Mo2NiO7 in Pa-3, V_O⁰, in the oxygen-rich limit by ML-r2SCAN+U -> E_f 4.24 eV
Dy2S6Sc3 in C2/m, (110) surface by ML-r2SCAN+rVV10 -> surface energy 1.10 J/m²
AlF13Li9NSr2 in I4mm by ML-r2SCAN meta-GGA -> predicted band gap 2.99 eV
Bi21Cs4Na28Po3 in Immm by ML-r2SCAN meta-GGA -> B0 18.5 GPa
Cs2O8P2V in P63mc, (10-10) surface, from the bulk band edges by ML-r2SCAN+U -> valence band maximum below the vacuum level 5.16 eV
Al2Nb in Cmcm, (001) surface by ML-RPBE -> DFT (RPBE) adsorption energy for H* -0.33 eV
Cd4TeSe3 in P212121 by ML-r2SCAN+rVV10 -> direction-averaged coefficient of linear thermal expansion (CLTE) at 300 K 4.1 ppm/K
Ac4Tm4Be6Se9O9 in I-42m, (102) surface, from the bulk band edges by ML-r2SCAN meta-GGA (remark: 4f levels left out) -> valence band maximum below the vacuum level 5.00 eV
Cu2PdZr5 in P4/mmm by ML-r2SCAN meta-GGA -> plasma frequency 3.62 eV
ML GeS/Os(0001) by ML-r2SCAN+rVV10 -> unrelaxed separation energy per unit area 2.40 J/m²
InO2 in I41/a, F_O by ML-r2SCAN with HSE06 band edges (remark: further charges may be stable) -> trap level Et − Ev (+/0) 2.08 eV
Co3Ga2K6Se9 in Immm, (001) surface, from the bulk band edges by ML-HSE06 hybrid DFT -> valence band maximum below the vacuum level 4.27 eV